It is well established that the ML-estimated C_11 of Ti0.79In0.21 is 140 gigapascals.

The ML-estimated elastic constant c11 of La2AlRu12 takes the value 268 GPa.

Pt4Sb12Sr has a room-temperature ML-estimated elastic constant C11 of 143 GPa.